* orthorhombic Hf3Pd2Zn4 (#38): ML-r2SCAN bulk modulus B0 138 GPa
* monoclinic Zn2TeSe (#8), Sb(Te) defect: ML-HSE06 (remark: further charges may be stable) (0/-) thermodynamic transition level above the valence band edge 0.41 eV
* AgInS2 (Pna21), Ag on In's site: ML-r2SCAN with HSE06 band edges (remark: further charges may be stable) (0/-) thermodynamic transition level above the valence band edge 0.69 eV
* orthorhombic TiTe2WO8 (#33), at 300 K: ML-r2SCAN isotopically pure lattice thermal conductivity 2.40 W m-1 K-1